Surrogate-model predictions

Task: estimate the ML-estimated HSE06 result for the nearest-neighbour configuration of Sn at a site normally held by Al and S substituting for N in wurtzite AlN (remark: shallow levels aren't counted).
Answer: thermodynamic charge transition level (0/-1) from the valence band 5.41 eV

Task: estimate the surrogate HSE06 result for the I_N-Se_N pair in wurtzite GaN (space group P63mc) (remark: shallow levels aren't counted).
Answer: transition level for +3/+1 relative to the VBM 2.56 eV

Q: What does ML-predicted HSE06 give for Ca at an Y site next to Sc replacing an Y atom in cubic Y2O3 (space group Ia-3) (remark: shallow levels aren't counted)?
A: The ε(0/-1) referenced to the valence band edge is 0.86 eV.

Q: What does ML-estimated HSE06 give for interstitial Cr next to interstitial F in alpha-quartz SiO2 (space group P3221) (remark: shallow levels aren't counted)?
A: The ε(+1/0) above the valence band maximum is 3.84 eV.

Q: What does ML-predicted HSE06 give for P in place of one Ga atom beside Fe at a Ga site in beta-Ga2O3 (space group C2/m) (remark: shallow levels aren't counted)?
A: The +1/-1 ionization level above the VBM is 4.1 eV.

Task: estimate the ML-HSE06 result for the Cu_i-Li_i pair in silicon (remark: shallow levels aren't counted).
Answer: +1/0 thermodynamic level (from VBM) 0.93 eV

Task: estimate the ML-predicted HSE06 result for an interstitial Cr atom next to Mg on the B sublattice in hexagonal BN (remark: shallow levels aren't counted).
Answer: transition level above valence band (0/-1) 4.96 eV

Task: estimate the surrogate HSE06 result for N on P's site next to a vacancy of In in zinc-blende InP (remark: shallow levels aren't counted).
Answer: thermodynamic +1/0 level above the valence band 0.12 eV